We used a machine-learned model to estimate what the named method would give for every value below; these are not calculations or measurements. Some random noise has been added.

Turning to a single vanadium interstitial at an interface site in the Er5Si3/Ge(100) stack (remark: an idealized interface), the ML-predicted r2SCAN segregation energy (minimum dopant energy over interface sites minus its energy within the semiconductor) amounts to -2.0 eV.
Evaluating the segregation energy (final minus initial energy as the dopant leaves the semiconductor interior for the best interface site) for an extra Pd atom between lattice sites at the junction of Ni2In3 and Si(100) (remark: an idealized interface) with ML-predicted r2SCAN gives about -1.6 eV.
If you need the interfacial work of separation for a film of Fe(110) on NaCl(110) with 1.1e15 O atoms per square centimetre at the interface (remark: this method failed a lab check: a work of adhesion's change between two substrates), ML-predicted r2SCAN+rVV10 gives 0.4 J/m2.
The ML-predicted HSE06 prediction for the binding energy (positive if they attract) (between neutral defects) of a bismuth-on-sulfur substitution next to a vanadium-on-zinc substitution in zinc blende ZnS (F-43m) is about 3.8 eV.
The binding energy (positive if they attract) (between neutral defects) obtained with ML-predicted HSE06 for the (La_C + H_i) complex in cubic diamond (C) is 4.2 eV.
With exchange and correlation described by ML-predicted r2SCAN, the film-substrate work of separation (including relaxation, with the impurity remaining on the surface where it is more stable) for Pd(001) bonded to polar orthorhombic hafnia-type HfO2(210) with 1.00 ML of H in between (remark: not checked against measurements) is 0.6 J/m2.
The value we adopt for the ML-predicted HSE06 incremental interstitial binding energy of the dopant-decorated vacancy Te4V in diamond-cubic Ge (Fd-3m) after capturing interstitial Pd (remark: all defects neutral) is 1.3 eV.
